All results below come from a machine-learned surrogate that estimates what the named method would give; none is a calculation or measurement. Some random noise has been added.

Note on the Mg/Si(111) heterointerface hosting one Te atom in place of a host Si atom (remark: an idealized interface): segregation energy (best interface site versus semiconductor bulk, negative values favour pile-up) with ML-r2SCAN is -1.4 eV.
ML-HSE06 puts the Eb (neutral defects, positive means attraction) for N on O's site next to Sr on Si's site in HfSiO4 (I41/amd) at 2.3 eV.
The dopant segregation energy (positive if the dopant prefers the semiconductor interior to every interface site) for one Sb atom in place of a host Si atom at the buried interface of Pt₃In-covered Si(001) (remark: an idealized interface), according to ML-r2SCAN, is about -0.66 eV.
Applied to an extra Nb atom between lattice sites in the interfacial region of LaB₆/Si(111) (remark: an idealized interface), ML-r2SCAN gives the interface segregation energy (referenced to the dopant inside the semiconductor, negative if the best interface site attracts it) as about -1.6 eV.
